Approximate values from a learned model for possibly hypothetical materials:

At the ML-r2SCAN+rVV10 level, RbPb₂NpBr₈ [P2/m] shows a formation energy of -1.48 eV per atom.
According to ML-HSE, Ba4AlSbO8 [Cmmm] has an estimated band gap of 4.39 eV.
According to ML-r2SCAN with HSE06 band edges, the AuIn₂/AlGaN₂(0001) metal-semiconductor junction (remark: this method failed a lab check) has an electron barrier of 1.41 eV.
According to ML-r2SCAN+rVV10, Li₃Nb₂Rh₂Br₁₅ [Immm] has a formation energy of -1.07 eV per atom.
According to an ML model of a dielectric-dependent hybrid + SOC, the junction between lanthanum lutetium oxide and sodium tantalate on SrSnO₃(001) (remark: this method failed a lab check) has an electron barrier from the first layer into the second of -2.96 eV.
According to ML-r²SCAN, CdZn₂Te₃ [Cc] has an electronic permittivity by r2SCAN of 7.74.
According to ML-r2SCAN+rVV10, Sc₂Te₂Se [C2/m] has a bulk modulus of 45.1 GPa.
At the ML-r2SCAN+rVV10 with HSE06 band edges level, a cobalt substitutional on lead in PbO [Pbcm] (remark: further charges may be stable) shows a transition level above valence band (0/-1) of 2.91 eV.
According to ML-r2SCAN+rVV10, the (100) surface plane of TiP₂S₇ [Fddd] (from the bulk band edges) has an ionization potential of 6.34 eV.
At the ML-r²SCAN level, a-SiO₂/a-HfO₂ (oxide layer: 50% Al + 50% Sm) (remark: a learned potential made the glass; this method failed a lab check; the HfO2 is largely crystalline) shows a threshold shift of -0.253 V.
According to ML-r²SCAN, Nb₄VTe₆ [P6̄c2] has a bulk modulus of 80 GPa.
According to ML-r²SCAN, the (101̄2) surface plane of Ba₃Sr₄ZnSi₂₁ [P3̄m1] has a work function of 3.58 eV.
At the ML-r2SCAN with HSE06 band edges level, interstitial hydrogen in Tl₃Ba₂UTe₆ [C2/m] (in the growth regime where the defect forms most readily) (remark: further charges may be stable) shows a formation energy with Fermi level in mid gap of 1.34 eV.
At the ML-r2SCAN+rVV10 level, Ba₂CaO₂At₂ [C2/m] shows a mean electron effective mass of 0.45 electron masses.
At the ML-r²SCAN level, LaV₂ [Fd3̄m] shows a plasma energy in r2SCAN of 2.96 eV.
According to ML-HSE, Ba₂Mg₂VFeF₁₂ [P3̄m1] has an electronic permittivity of 2.20.
According to ML-r2SCAN+rVV10 with HSE06 band edges, a P4/nmm tungsten trioxide (001)/I4̄2d copper indium diselenide (103) heterostructure has a valence offset (film less substrate) of -1.96 eV.
According to ML-r²SCAN, NiIn₂O₄ [Pnma] has a bulk modulus of 168 GPa.
According to ML-r2SCAN+rVV10, Zn2Ga2Te2S3 [P-3m1] has a mean lattice thermal conductivity with one isotope of each element at 300 K by the Boltzmann equation in r2SCAN of 3.23 W/(m K).
At the ML-r2SCAN+rVV10 level, a Pnma Ir₂Si(010)/Ama2 Sr₂GeSe₄(010) stack, fit 2 (remark: this method failed a lab check) shows a work of separation of 1.15 J/m².
At the ML-HSE06 + SOC level, the junction between In₀.₅₆₂₅Ga₀.₄₃₇₅As₀.₈₇₅P₀.₁₂₅ and Al₀.₉₃₇₅Ga₀.₀₆₂₅As₀.₈₇₅Sb₀.₁₂₅ on GaSb(001) (remark: this method failed a lab check) shows an electron barrier from the first layer into the second of 0.71 eV.
According to ML-r2SCANh, Ca₄Bi₂Se₉ [P3̄c1] has a static dielectric constant of 17.2.
According to ML-r2SCAN+rVV10, bilayer VAgP₂Se₆ (remark: this method failed a lab check) has a work of separation of 0.263 J/m².
At the ML-r2SCAN on a learned potential's paths level, manganese vacancy hopping in NbMn [Fd3̄m] (path: the easiest) shows a migration barrier of 1.02 eV.
At the ML-r²SCAN level, amorphous Si84Co11Li5 oxide (remark: a learned potential made the glass) shows a static dielectric constant of 4.40.
According to ML-r2SCAN+rVV10 with HSE06 band edges, a P4/nmm NaMgAs(101)/F4̄3m zinc sulfide (110) heterostructure has a valence offset (film less substrate) of 1.60 eV.
At the ML-r²SCAN level, NiPt₆Al₂ [Fmmm] shows an estimated band gap of 0.00 eV.
According to ML-r2SCAN+rVV10, the (110) surface plane of Lu₂Ge₂O₇ [C2/m] has an ionization potential of 7.12 eV.
At the ML-r²SCAN level, the (011̄8) surface plane of La₃YIr₂ [R3̄m] shows a surface energy of 0.74 J/m².
At the ML-r2SCAN+rVV10 level, K2Y2UTe6 [C2/m] shows an estimated band gap of 0.76 eV.
According to ML-r2SCAN+U, a neutral O vacancy in Rb4UO5 [I4/m] (O-rich) has a formation energy of 4.55 eV.
At the ML-r²SCAN level, the LaIr₂/InAlP₂(001) metal-semiconductor junction shows an interface energy of -0.08 J/m².